# A fitted model's guesses for real and hypothetical materials

BaGd4Si3O13 in P63; ML-DFT (r2SCAN); αe 29.8 Å³ per formula unit
GaO5PZn in Cc; ML-r2SCAN+U and HSE06; αe 8.6 Å³ per formula unit